crystal, space group, functional, predicted E_gap [eV]
Rb3Ac3Ta5ReO21, "P1, triclinic", ML-r²SCANh, 1.4
Zr6Ga2C, "P21/c, monoclinic", ML-DFT (r2SCAN), 0.0